{"formula": "trigonal Hf₃La₂C₄", "sg": "P3̄m1", "case": "(101̄4) slab", "xc": "ML-DFT-r2SCAN", "surface formation energy [J/m^2]": 1.2}
{"formula": "amorphous Al45Si24Mg24La7 oxide", "xc": "ML-DFT-r2SCAN", "remark": "a learned potential made the glass", "energy of formation per atom [eV per atom]": -3.1}